{"compound": "crystalline Mo₃Ni on top of a-ZrO₂, with 4.5 interfacial O atoms per nm²", "method": "ML-r²SCAN", "remark": "a learned potential made the glass; this method failed a lab check", "effective work function [eV]": 4.3}
{"compound": "PdSi/GaN(0001̄) Schottky junction", "method": "ML-r2SCAN with HSE06 band edges", "remark": "this method failed a lab check", "barrier height Φ_Bn [eV]": 0.8}
{"compound": "Ag₃W on top of a-HfO₂", "method": "ML-r²SCAN", "remark": "a learned potential made the glass; this method failed a lab check", "effective work function [eV]": 4.0}
{"compound": "interface of KTa₀.₅Sb₀.₅O₃ with LaScO₃, pseudomorphic on AgSbO₃(001)", "method": "an ML model of a dielectric-dependent hybrid with spin–orbit coupling", "remark": "this method failed a lab check", "barrier height for holes going from the first layer to the second layer [eV]": -0.7}
{"compound": "bilayer TiTeSe4", "method": "ML-r2SCAN+rVV10", "remark": "this method failed a lab check", "work of separation [J m-2]": 0.29}
{"compound": "MgY₄GaN₂", "space_group": "P6̄m2", "method": "ML-r²SCAN", "plasma energy [eV]": 2.9}
{"compound": "Cu₂CdSiTe₂S₂", "space_group": "Fmm2", "method": "ML-r²SCAN", "bulk modulus [GPa]": 63}
{"compound": "Ni₂In/InGaP₂(001) Schottky junction", "method": "ML-r2SCAN with HSE06 band edges", "remark": "this method failed a lab check", "barrier height Φ_Bn [eV]": 0.9}